Values estimated by a neural network for known or invented materials:

Crystal & Symmetry & Functional & Estimated band gap [eV] \\
\hline
Pt$_{6}$ScAs & P4/mmm & ML-HSE06 hybrid DFT & 0.00 \\